Estimates, from a fitted model

# ML-estimated band gap E_g [eV]; ML-estimated bulk modulus [GPa]; ML-estimated thermal conductivity [W m⁻¹ K⁻¹]; ML-estimated Debye temperature [K]; ML-estimated formation enthalpy [eV/atom]
NaSrCrH2OF6 is 3.91, 48.3, 1.2, 370, -2.8
As3 Cd3 Y1 is 0.57, 58, 2.2, 240, -0.58
Eu2Zr(NCl)2 is 1.40, 65, 2.6, 290, -2.1
Cl6 Hg1 Pd1 Rb2 is 2.13, 23.3, 0.65, 160, -1.4
Ag2 Br1 Co1 O6 is 1.78, 57, 1.5, 230, -0.40
NaInS0.3Se1.7 is 2.56, 39.4, 1.0, 230, -1.0
Ge7 In3 K3 O20 is 4.29, 75, 3.8, 400, -2.0
ScNi0.3Pt0.7Sb (F-43m) is 0.38, 119, 5.0, 330, -1.2
Ba4 Cu6 O19 Sr4 Tl3 is 1.28, 101, 1.8, 340, -1.9
Cs2Hg2PtCl8 is 2.82, 15.4, 0.37, 120, -1.2
Zr₀.₇₅Hf₀.₂₅S₂ (P-3m1, trigonal) is 1.69, 38.0, 5.3, 260, -1.8
As3 Cd1 Na1 O9 is 4.27, 65, 2.8, 360, -1.6
Na2 O7 Sr1 Ta2 is 3.85, 114, 2.0, 450, -3.0
K0.6Cs0.4Cl is 8.23, 17.1, 1.6, 180, -2.3
Rb₄P₂₀.₅₈N₀.₄₂I is 1.97, 17.5, 1.3, 210, -0.31
Na2 Se5 Sn2 is 1.99, 21.5, 0.8, 170, -0.71